- antarcticite (CaCl$_{2}$·6H$_{2}$O): ML-r2SCAN+rVV10 B$_{0}$ 29 GPa
- tetragonal DySr2Ge2 (space group I4/mmm): ML-DFT (r2SCAN) B$_{0}$ 43 GPa